crystal  symmetry  method  work function [eV]
La2Zr14Zn16CuAg7(0001) slab  P3m1, trigonal  ML-DFT (r2SCAN)  3.26
V2SiC(10-12) slab  P63/mmc, hexagonal  ML-DFT (r2SCAN)  3.77